Read every value below as a machine-learned estimate of what the stated method would give, not as a calculation or measurement. Some random noise has been added.

The estimated r2SCAN data give the interface segregation energy for B at a site normally held by Si at the interface between Re and SiGe(100) (remark: an idealized interface) as -1.3 eV.
The value we adopt for the estimated r2SCAN relaxed film-substrate work of separation of a layer of Bi(0001) on a substrate of Al-terminated 211 MAX-structured Nb2AlC(0001) with C at 0.43 monolayer coverage sandwiched between them (remark: not checked against measurements) is about 0.4 J/m².
For reference, the estimated HSE06 incremental binding energy (separate cluster and interstitial minus the combined complex, all neutral) for interstitial Nb held at a dopant-vacancy complex of composition Mg3V in silicon (Si) is 1.77 eV.
Going by estimated r2SCAN+rVV10, the work of separation after relaxation for SiO2(101) (α-cristobalite type) coated with Pd(111), with P at a dose of 3.7e14 cm^-2 at the boundary (remark: this method failed a lab check: a work of adhesion's change between two substrates) should be about 0.3 J/m².
Density functional theory with estimated HSE06 puts the binding energy (positive if they attract) (between neutral defects) for Br on O's site next to interstitial Zn in alpha-quartz GeO2 (P3121) at -0.22 eV.
Q: What is the estimated HSE06 incremental binding energy (separate cluster and interstitial minus the combined complex, all neutral) for an interstitial Al atom trapped by a vacant site bordered by one Bi in substitutional positions in diamond-cubic germanium (No. 227)? A: 4.82 eV.
